formula	symmetry	theory	vibrational free energy at 600 K [meV/atom]
Na$_2$La$_6$Se	P6$_3$/mcm	ML-DFT (r2SCAN)	-254
AgInHfS3	Cmcm	ML-DFT (r2SCAN)	-190